Approximate values from a learned model for materials that may not exist (not simulated directly).

1. Ag2AsO3F in C2/c, (010) surface, from the bulk band edges: ML-DFT-HSE06 ionization potential (IP) 7.37 eV